# Predictions of a model fitted to DFT for materials that may not exist

1. SrCa6MgSb3As3 in P-3: ML-r²SCAN+rVV10 C11 84 GPa
2. Ba2IrAu2In3 in Cm: ML-r²SCAN real part of the relative permittivity at 633 nm -4.0
3. R-3m Y2C(0001) on Fm-3m ScS(100): ML-r²SCAN+rVV10 contact potential 1.24 eV
4. NaBaF3 in Pnma: ML-r²SCAN + SOC valence-band spin-splitting coefficient α 0.0000 eV Å